ML-HSE06 predicts that an As_Se center in orthorhombic CuP₂Se (space group Pbca) (remark: further charges may be stable) has an acceptor ionization energy (0/−) of 0.7 eV.
ML-r2SCAN+rVV10 with HSE06 band edges gives Cu vacancy in Cu2CdSiTe2Se2 (space group P-1) (remark: further charges may be stable) an acceptor ionization energy (0/−) of 0.0 eV.
ML-r2SCAN with HSE06 band edges predicts that Ti vacancy in Zn2SnTiN4 (space group Pmn21) (remark: further charges may be stable) has an acceptor ionization energy (0/−) of 2.2 eV.
ML-HSE06 gives a Mg_Lu center in orthorhombic Lu₂HfS₅ (space group Pnma) (remark: further charges may be stable) an acceptor ionization energy (0/−) of 0.1 eV.